Surrogate-model predictions

Formula	Symmetry	Case	Theory	Migration barrier [eV]
ZnO (zinc oxide)	-	Co(i) migration, q=+1	ML-estimated HSE06 hybrid DFT	0.75
polar orthorhombic hafnium oxide	No. 29	Fe(i) migration, q=+2	estimated r2SCAN meta-GGA	2.73
tetragonal zirconia	No. 137	Co(i) migration, q=+1	ML-r2SCAN meta-GGA	1.93
4H-silicon carbide	No. 186	vacancy-mediated tin diffusion on the silicon sublattice, q=+2	ML-estimated HSE06 hybrid DFT	6.97
zinc-blende boron arsenide	No. 216	vacancy-mediated lanthanum diffusion on the boron sublattice, q=+3	surrogate r2SCAN meta-GGA	4.01
Si (silicon)	-	Mg(i) migration, q=0	estimated r2SCAN meta-GGA	1.22
rhombohedral lithium tantalate	No. 161	vacancy-mediated arsenic diffusion on the oxygen sublattice, q=+1	estimated r2SCAN meta-GGA	2.43
Y2O3	Ia-3	Cl migration by the vacancy mechanism, bixbyite, on O's site, paired with a vacancy of O, charge +1	ML-r2SCAN meta-GGA	2.35
rhombohedral lanthanum aluminate	No. 167	Co(i) migration, q=+1	ML-r2SCAN meta-GGA	2.2
YOF	R-3m	Ar migration by the interstitial mechanism, rhombohedral, charge 0	ML-estimated HSE06 hybrid DFT	1.35
InP	F-43m	C migration by the vacancy mechanism, zinc-blende, on P's site, paired with a vacancy of P, charge +2	ML-predicted HSE06 hybrid DFT	2.3
β-silicon nitride	No. 176	As(i) migration, q=0	ML-r2SCAN meta-GGA	0.23
InGaZnO4	P2/m	Ca migration by the interstitial mechanism, ordered crystalline, charge +2	ML-predicted HSE06 hybrid DFT	1.09
zinc-blende ZnS	No. 216	Ni(i) migration, q=+2	ML-estimated r2SCAN meta-GGA	0.7
cuprite cuprous oxide	No. 224	N(i) migration, q=-1	ML-predicted r2SCAN meta-GGA	0.99
GaAs (gallium arsenide)	-	vacancy-mediated carbon diffusion on the arsenic sublattice, q=+2	ML-estimated r2SCAN meta-GGA	2.32